crystal & symmetry & theory & enthalpy of formation [eV per atom] \\
\hline
Na9CoSi6O18 & R-3 & ML-r²SCAN+U & -2.58 \\